These notes report only estimates from a machine-learned model of what the named methods would give, not calculations or measurements. Some random noise has been added.

The ML-estimated r2SCAN+rVV10 data give the film-substrate work of separation (including relaxation, with the impurity remaining on the surface where it is more stable) for Cu(111) on In<sub>2</sub>O<sub>3</sub>(0001) (corundum structure) with Si impurities at 1.0e15 cm⁻² between them (remark: this method failed a lab check: a work of adhesion's change between two substrates) as 2.2 J/m2.
Within ML-estimated r2SCAN+rVV10, the work of separation for CuZn(110) on TaSi<sub>2</sub>(11-21) (C40 structure) with 7.8e14 atoms/cm² of S trapped beneath the film (remark: this method has passed no lab check, and failed one on pairs that react) comes to 0.94 J/m2.
At the ML-estimated r²SCAN level, the relaxed work of separation (cost per unit area of detaching the film, with the impurity on the more favourable face) for the Ga(010)/CoSi(001) (FeSi structure) stack with 0.38 ML of Cl between the layers (remark: not checked against measurements) is about 1.4 J/m2.
The ML-estimated r2SCAN+rVV10 data give the separation energy per unit area (after relaxation, impurity kept on the side that minimizes the energy) for a layer of Ni(111) on a substrate of Si<sub>3</sub>N<sub>4</sub>(0001) (β-silicon nitride structure) with Cl at a dose of 8.0e14 cm^-2 sandwiched between them (remark: this method failed its lab check) as 0.51 J/m2.
In the ML-estimated r²SCAN description of a film of Cr(110) on NbN(110) (rock salt structure) with 8.3 atoms/nm² of N at the interface (remark: not checked against measurements), the relaxed work of separation (impurity left on the energetically preferred surface) is 2.83 J/m2.
ML-estimated r2SCAN+rVV10 puts the work of separation (relaxed separated slabs minus the joined interface, per unit area, with the impurity on its preferred side) for Co(0001) deposited over 2.6 O atoms per square nanometre on Y<sub>2</sub>SiO<sub>5</sub>(-111) (X2 oxyorthosilicate structure) (remark: this method failed a lab check: a work of adhesion's change between two substrates) at about 1.3 J/m2.
[ML-estimated r2SCAN+rVV10] The work of separation (relaxed, with the impurity staying on whichever surface gives the lower energy) for Ti(0001) on Ga-ended Ti<sub>2</sub>GaC(0001) (211 MAX structure) with Mg at a dose of 3.5e14 cm^-2 between them (remark: this method has passed no lab check, and failed one on pairs that react) is 3.1 J/m2.
Property: relaxed separation energy per unit area; system: TaSi<sub>2</sub>(10-11) (C40 structure) coated with Au(111), with 1/3 ML of S at the boundary (remark: this method has passed no lab check, and failed one on pairs that react); ML-estimated r2SCAN+rVV10 value: 0.9 J/m2.
Evaluating the film-substrate work of separation (including relaxation, with the impurity remaining on the surface where it is more stable) for the Pd(001)/ZnO(10-10) (wurtzite structure) stack with S at 0.55 monolayer coverage between the layers (remark: not checked against measurements) with ML-estimated r²SCAN gives about 0.2 J/m2.
The ML-estimated r2SCAN+rVV10 data give the work of separation for CuZn(110) bonded to WSi<sub>2</sub>(001) (molybdenum disilicide structure) with 4.9e14 atoms/cm² of Cr in between (remark: this method has passed no lab check, and failed one on pairs that react) as 3.04 J/m2.
Our ML-estimated r2SCAN+rVV10 estimate of the separation energy per unit area (after relaxation, impurity kept on the side that minimizes the energy) for Ag(111)/B-ended W<sub>2</sub>B(001) (CuAl2 structure) with 7.6 C atoms per square nanometre between film and substrate (remark: this method has passed no lab check, and failed one on pairs that react) is about 1.6 J/m2.
Here the relaxed work of separation (impurity left on the energetically preferred surface) for Cd(0001) on LaOBr(001) (matlockite structure) with 1.2e15 S atoms per square centimetre between them (remark: not checked against measurements) is given by ML-estimated r²SCAN as about 0.1 J/m2.
